Estimates, from a fitted model

# ML-estimated shear modulus [gigapascals]; ML-estimated thermal conductivity κ [W/mK]; ML-estimated Debye temperature [kelvin]; ML-estimated atomic volume [Å³ per atom]
Sb2Se2O7: 27.2, 3.7, 281, 14.66
SrGd2Fe3PO11: 57, 2.6, 444, 12.16
Cr0.97Mn0.03Si2: 154, 10, 791, 11.96
Fe2.925Ca0.0761Zn0.0049Mg0.069Al1.9Ge3O12 (Ia-3d, no. 230): 84, 4.0, 611, 10.12
KNaRhC2: 18.5, 3.8, 266, 20.7
HfFe: 95, 57, 365, 15.66
Ce2P7: 40.0, 3.0, 333, 20.4
Fe2EuAs1.9P0.1: 34.9, 2.9, 244, 18.37
Na3VO4: 24.0, 2.6, 427, 13.60
FeMnNi: 61, 48, 397, 12.51
Al3Si2: 40.5, 22, 473, 18.72
Dy2PtRh2O8: 75, 4.1, 393, 11.91
Fe1.19Co2.81 (Im-3m, no. 229): 76, 110, 447, 11.54
Cu2AlB2: 78, 44, 507, 10.13
O6Sb5: 25.2, 3.1, 263, 17.34
Ca0.6Mg0.4: 15.0, 55, 302, 34.2